Ti4BiN [Cmcm] was studied in ML-DFT (r2SCAN), where its compression modulus equals 125 GPa.